Values estimated by a neural network

* Y2SnSe4 in Cmcm: ML-r²SCAN E_coh with spin-orbit coupling 4.65 eV per atom